Machine-learning estimates, not calculations

According to surrogate r2SCAN, Bi_i carrying total charge -1 in monoclinic HfO2 has a hopping barrier for long-range diffusion of 1.82 eV.